Rough figures, taken from calculations and perturbed at random

1. baddeleyite-type hafnium dioxide, V_{O}–Mg_{Hf} center: approximate DFT-HSE06 binding energy (Mg_{Hf}²⁻ + V_{O}⁺ ⇌ (Mg_{Hf}-V_{O})⁻, isolated defects minus complex) 1 eV
2. diamond cubic elemental silicon in Fd-3m, cubic, Sb_{Si}–Ga_{Si} center: approximate DFT-HSE06 binding energy (Ga_{Si}⁻ + Sb_{Si}⁺ ⇌ (Ga_{Si}-Sb_{Si})⁰, isolated defects minus complex) 0.56 eV
3. α-quartz silicon(IV) oxide, Naᵢ–Al_{Si} center: approximate DFT-HSE06 (remark: the host may rearrange around Al_Si–Na_i(-2); some electrons of Al_Si–Na_i(-2) may be the host's own; the host may rearrange around Na_i(-1)) binding energy (Al_{Si}⁻ + Naᵢ⁻ ⇌ (Al_{Si}-Naᵢ)²⁻, isolated defects minus complex) -0.77 eV
4. indium gallium zinc oxide in P2/m, monoclinic, V_{Ga}–N_{O} center, alloy with ordered site occupancy: approximate DFT-HSE06 (remark: the host may rearrange around N_O–v_Ga(0); the host may rearrange around v_Ga(0); v_Ga can rearrange into a lower defect) binding energy (N_{O}⁰ + V_{Ga}⁰ ⇌ (N_{O}-V_{Ga})⁰, isolated defects minus complex) 3.31 eV
5. monoclinic zirconium oxide in P2₁/c, monoclinic, Mg_{Zr}–Ca_{Zr} center: approximate DFT-HSE06 (remark: the host may rearrange around Ca_Zr–Mg_Zr(0); the host may rearrange around Ca_Zr(0)) binding energy (neutral defects, isolated defects minus complex) 1.09 eV
6. hexagonal lanthanum(III) oxide, V_{O}–Hf_{La} center: approximate DFT-HSE06 binding energy (Hf_{La}⁺ + V_{O}⁰ ⇌ (Hf_{La}-V_{O})⁺, isolated defects minus complex) -0.33 eV
7. hexagonal gallium mononitride, Fᵢ–Ca_{Ga} center: approximate DFT-HSE06 (remark: Ca_Ga–F_i can rearrange into a lower defect; F_i can rearrange into a lower defect) binding energy (Ca_{Ga}⁻ + Fᵢ⁰ ⇌ (Ca_{Ga}-Fᵢ)⁻, isolated defects minus complex) 0.66 eV
8. 4H-carborundum, V_{Si}–N_{C} center: approximate DFT-HSE06 (remark: N_C–v_Si can rearrange into a lower defect; v_Si can rearrange into a lower defect) binding energy (N_{C}⁺ + V_{Si}³⁻ ⇌ (N_{C}-V_{Si})²⁻, isolated defects minus complex) 3.06 eV